Properties predicted by machine learning for real and hypothetical materials (not calculations):

According to ML-HSE06 hybrid DFT, S vacancy in Mg7Cd3Se2S8 (space group P3m1) (remark: further charges may be stable) has a (0/-1) defect level above the top of the valence band of 2.42 eV.
According to ML-r2SCAN with HSE06 band edges, an oxygen-on-fluorine antisite in Ba7NbZr4O17F (space group Pc) (remark: further charges may be stable) has a (0/-1) defect level above the top of the valence band of 0.95 eV.
According to ML-HSE06 hybrid DFT, a missing oxygen atom in Ge3O4(AsO4) (space group P-4) (remark: further charges may be stable) has a (0/-1) defect level above the top of the valence band of 2.89 eV.
At the ML-DD-RSH-CAM level, Na vacancy in NaHg2AlS4 (space group I-4) (remark: further charges may be stable) shows a (0/-1) defect level above the top of the valence band of 0.65 eV.
At the ML-r2SCAN+rVV10 with HSE06 band edges level, C on N's site in Zn(N3)2 (space group P21/c) (remark: further charges may be stable) shows a (0/-1) defect level above the top of the valence band of 1.55 eV.
At the ML-r2SCAN+rVV10 with HSE06 band edges level, Fe on Te's site in BaCaTe4 (space group P4/nbm) (remark: further charges may be stable) shows a (0/-1) defect level above the top of the valence band of 0.31 eV.
According to ML-r2SCAN+rVV10 with HSE06 band edges, a missing zirconium atom in zirconium trisulphide (ZrS3) (space group P21/m) (remark: further charges may be stable) has a (0/-1) defect level above the top of the valence band of 1.07 eV.
According to ML-r2SCAN with HSE06 band edges, a nitrogen atom occupying an oxygen lattice site in potassium tetraoxotechnetate(VII) (KTcO4) (space group I41/a) (remark: further charges may be stable) has a (0/-1) defect level above the top of the valence band of 3.07 eV.
At the ML-r2SCAN with HSE06 band edges level, a tantalum atom occupying a zinc lattice site in Zn4P6N12S (space group I-43m) (remark: further charges may be stable) shows a (0/-1) defect level above the top of the valence band of 4.89 eV.
At the ML-r2SCAN with HSE06 band edges level, a carbon atom occupying a sulfur lattice site in Sr2P2S6 (space group P21/c) (remark: further charges may be stable) shows a (0/-1) defect level above the top of the valence band of 2.27 eV.
At the ML-HSE06 hybrid DFT level, Mn on Al's site in Sr3LuAl4BiO12 (space group P-1) (remark: further charges may be stable) shows a (0/-1) defect level above the top of the valence band of 2.61 eV.
At the ML-r2SCAN+rVV10 with HSE06 band edges level, a missing mercury atom in Cu2HgGeTe2S2 (space group C2) (remark: further charges may be stable) shows a (0/-1) defect level above the top of the valence band of 0.02 eV.
According to ML-r2SCAN+rVV10 with HSE06 band edges, a carbon atom occupying an arsenic lattice site in ordered GaP0.5As0.5 (space group P-4m2) (remark: further charges may be stable) has a (0/-1) defect level above the top of the valence band of 0.02 eV.
At the ML-HSE06 hybrid DFT level, an aluminum atom occupying a silicon lattice site in Cu2CdSiTeSe3 (space group Cm) (remark: further charges may be stable) shows a (0/-1) defect level above the top of the valence band of 0.05 eV.
According to ML-HSE06 hybrid DFT, a nitrogen atom occupying a phosphorus lattice site in Zn5Si28P4 (space group P2/m) (remark: further charges may be stable) has a (0/-1) defect level above the top of the valence band of 1.01 eV.
According to ML-DD-RSH-CAM, a hafnium atom occupying a niobium lattice site in NbSbO4 (space group Pna21) (remark: further charges may be stable) has a (0/-1) defect level above the top of the valence band of 0.94 eV.
At the ML-r2SCAN with HSE06 band edges level, a thallium atom occupying a lead lattice site in NaPbB5O9 (space group P21/c) (remark: further charges may be stable) shows a (0/-1) defect level above the top of the valence band of 2.08 eV.
According to ML-HSE06 hybrid DFT, a nickel atom occupying a germanium lattice site in barium digermanate (BaGe2O5) (space group Cmce) (remark: further charges may be stable) has a (0/-1) defect level above the top of the valence band of 1.40 eV.
At the ML-r2SCAN+rVV10 with HSE06 band edges level, a selenium-on-molybdenum antisite in ordered MoSe1.5S0.5 (space group P3m1) (remark: further charges may be stable) shows a (0/-1) defect level above the top of the valence band of 0.75 eV.
At the ML-HSE06 hybrid DFT level, Co on Ga's site in AgGaO2 (space group I-42d) (remark: further charges may be stable) shows a (0/-1) defect level above the top of the valence band of 1.10 eV.
At the ML-HSE06 hybrid DFT level, a bismuth atom occupying a selenium lattice site in Mg2P2Se6 (space group R-3) (remark: further charges may be stable) shows a (0/-1) defect level above the top of the valence band of 1.62 eV.
According to ML-HSE06 hybrid DFT, Zn vacancy in CuZn2O3 (space group Imm2) (remark: further charges may be stable) has a (0/-1) defect level above the top of the valence band of 0.56 eV.
At the ML-HSE06 hybrid DFT level, a bromine atom occupying a sulfur lattice site in barium disulfide (BaS2) (space group C2/c) (remark: further charges may be stable) shows a (0/-1) defect level above the top of the valence band of 1.72 eV.
At the ML-r2SCAN with HSE06 band edges level, O vacancy in MnAuNbO5 (space group C2/c) (remark: further charges may be stable) shows a (0/-1) defect level above the top of the valence band of 1.63 eV.
According to ML-HSE06 hybrid DFT, C on O's site in SiO2 (space group P3221) (remark: further charges may be stable) has a (0/-1) defect level above the top of the valence band of 5.11 eV.
According to ML-HSE06 hybrid DFT, a nitrogen atom occupying a sulfur lattice site in PS4 (space group C2/c) (remark: further charges may be stable) has a (0/-1) defect level above the top of the valence band of 1.16 eV.
At the ML-r2SCAN+rVV10 with HSE06 band edges level, an aluminum atom occupying a tin lattice site in stannous monofluorophosphate (SnPO3F) (space group P21/c) (remark: further charges may be stable) shows a (0/-1) defect level above the top of the valence band of 3.10 eV.
According to ML-r2SCAN+rVV10 with HSE06 band edges, a chromium atom occupying a silicon lattice site in Li4CaSi2S2 (space group P-3m1) (remark: further charges may be stable) has a (0/-1) defect level above the top of the valence band of 0.94 eV.
At the ML-HSE06 hybrid DFT level, a missing sodium atom in Na4Y3BiO8 (space group R-3m) (remark: further charges may be stable) shows a (0/-1) defect level above the top of the valence band of 0.34 eV.
At the ML-HSE06 hybrid DFT level, interstitial fluorine in cadmium(II) fluoride (CdF2) (space group P42/mnm) (remark: further charges may be stable) shows a (0/-1) defect level above the top of the valence band of 1.43 eV.
At the ML-DD-RSH-CAM level, Pb on Tl's site in TlAlS2 (space group I4/mcm) (remark: further charges may be stable) shows a (0/-1) defect level above the top of the valence band of 1.80 eV.
According to ML-HSE06 hybrid DFT, a nitrogen atom occupying a tellurium lattice site in ordered SnTe0.875Se0.125 (space group R3m) (remark: further charges may be stable) has a (0/-1) defect level above the top of the valence band of 0.00 eV.